Ag2KMg6Zn17(2-1-11) surface (P-31m, No. 162)
functional: ML-DFT-r2SCAN
specific surface energy: 0.76 J/m^2

InAs0.125P0.75Sb0.125/In0.1875Al0.8125As0.9375Sb0.0625 on InP(110)
functional: ML-HSE06 + spin-orbit coupling
remark: this method failed a lab check
band offset VBM(InAs0.125P0.75Sb0.125) − VBM(In0.1875Al0.8125As0.9375Sb0.0625): 0.24 eV

Rb2SnAsH (P21/m)
functional: ML-r²SCAN+rVV10
formation energy: -0.44 eV per atom

CuFeRu4Zn2 (Cmcm, No. 63)
functional: ML-DFT-r2SCAN
formation energy: 0.05 eV per atom